Compound  Symmetry  Functional  m_dh* [mₑ]
C24H28B2N16O2Li  P-1, triclinic  ML-r²SCAN+rVV10  10.0
NaSc(SeO3)(SeO4)  R-3m, rhombohedral  ML-r2SCAN  6.7
C11H10N2O2  Cc, monoclinic  ML-r²SCAN+rVV10  8.5
NaPb2Ta3O10  P4/mmm, tetragonal  ML-r2SCAN  2.12
LiMg2Fe2N3  C2/c, monoclinic  ML-r2SCAN  3.07
Ti2SnO4  I41/a  ML-r²SCAN+U  5.3
CsK2Mg2F7  I4/mmm, tetragonal  ML-r2SCAN  12.5
CeThAs2Te  I4mm, tetragonal  ML-r2SCAN  2.70
CaZnRuO4  Imma, orthorhombic  ML-r2SCAN  4.4
Ba8ZrTi7O24  I4mm, tetragonal  ML-r²SCAN+rVV10  3.09
NaCa2Fe2N3  C2/c, monoclinic  ML-r2SCAN  3.29
Na8GeSb4  Fd-3m, cubic  ML-r²SCAN+rVV10  3.49
Fr2NaInF6  Fm-3m, cubic  ML-r2SCAN  27.5
Li3Te2Cr2O8  P-1, triclinic  ML-r²SCAN+U  6.5
Cs3Na2SnAs3  Cmce, orthorhombic  ML-r²SCAN+rVV10  3.56
AgGdSe2  R-3m  ML-r²SCAN+rVV10  1.10
Ni3TiO5  P21, monoclinic  ML-r2SCAN  6.0
Rb2SrThSe4  P2/m, monoclinic  ML-r²SCAN+rVV10  1.65
NaAg2ScCl6  R3, rhombohedral  ML-r²SCAN+rVV10  9.2
RbTaWO6  Ima2, orthorhombic  ML-r2SCAN  6.5
YAlF6  C2/m  ML-r²SCAN+rVV10  7.8
KPN2  C2/c, monoclinic  ML-r2SCAN  3.63
Ca10(PO4)6W  P-3, trigonal  ML-r2SCAN  14.3
MgH9C9NO4  P-1  ML-r²SCAN+rVV10  9.6
Cs2KBP2  P31m, trigonal  ML-r²SCAN+rVV10  3.73
Na2Ac2USe6  C2/m, monoclinic  ML-r²SCAN+rVV10  8.6
Ca2TaN3  C2/c, monoclinic  ML-r2SCAN  1.67
Na2RbPSi4  I-4  ML-r2SCAN  1.84
CsTiSnBr6  C2, monoclinic  ML-r²SCAN+U+rVV10  5.5
Na3NpHf2N6  C2/m, monoclinic  ML-r2SCAN  2.61
Ba2BiAlS5  Cmc21, orthorhombic  ML-r²SCAN+rVV10  2.31
Ba14Nd7ScAl2In8O41  C2/m, monoclinic  ML-r2SCAN  3.64